Machine-learning estimates, not calculations

{"compound": "cubic Pd(111)/tetragonal HfO₂(100)", "method": "ML-r2SCAN+rVV10", "remark": "this method failed a lab check: work of separation", "work of separation [J/m²]": 1.5}
{"compound": "Zn(0001) on YSi(010) (CrB structure)", "method": "ML-r2SCAN+rVV10", "remark": "this method has passed no lab check, and failed one on pairs that react", "work of separation [J/m²]": 1.9}
{"compound": "tetragonal Ti₅Si₄(101)/cubic LuPd(100)", "method": "ML-r2SCAN+rVV10", "work of separation [J/m²]": 3.3}
{"compound": "R32 Ni3Se2(10-11) on Fm-3m TaC(100)", "method": "ML-r2SCAN+rVV10", "work of separation [J/m²]": 1.3}
{"compound": "cubic YB₆(111)/tetragonal BaCu₂O₂(100)", "method": "ML-r2SCAN+rVV10", "remark": "this method failed a lab check: work of separation", "work of separation [J/m²]": 1.3}
{"compound": "cubic CaO(100)/cubic ThNiSn(100)", "method": "ML-r2SCAN+rVV10", "work of separation [J/m²]": 0.8}
{"compound": "P3121 GeO2(10-10) on F-43m GaAs(110)", "method": "ML-r2SCAN+rVV10", "work of separation [J/m²]": 1.6}
{"compound": "tetragonal ThOSe(001)/cubic GaP(100)", "method": "ML-r2SCAN+rVV10", "work of separation [J/m²]": 0.7}
{"compound": "orthorhombic YGe₃(001)/cubic LaPd₃(111)", "method": "ML-r2SCAN+rVV10", "work of separation [J/m²]": 2.2}
{"compound": "cubic PrB₆(111)/orthorhombic BiNbO₄(100)", "method": "ML-r2SCAN+rVV10", "remark": "this method failed a lab check: work of separation", "work of separation [J/m²]": 1.3}
{"compound": "cubic VRh₃(110)/cubic Ir₂P(110)", "method": "ML-r2SCAN+rVV10", "work of separation [J/m²]": 4.9}
{"compound": "orthorhombic Cu₂SnTe₃(010)/tetragonal Ta₂B(001)", "method": "ML-r2SCAN+rVV10", "work of separation [J/m²]": 2.5}
{"compound": "orthorhombic ScGe(001)/tetragonal MnPt(110)", "method": "ML-r2SCAN+rVV10", "work of separation [J/m²]": 3}
{"compound": "Pm-3m LuMg(110) on I4/mmm NbPd3(101)", "method": "ML-r2SCAN+rVV10", "work of separation [J/m²]": 3.6}
{"compound": "orthorhombic BaI₂(100)/cubic ZnS(100)", "method": "ML-r2SCAN+rVV10", "work of separation [J/m²]": 0.9}
{"compound": "Si-terminated La₂SiO₅(010)/Sr(111) interface", "method": "ML-r2SCAN+rVV10", "remark": "this method failed a lab check: a work of adhesion's change between two substrates", "work of separation [J/m²]": 0.8}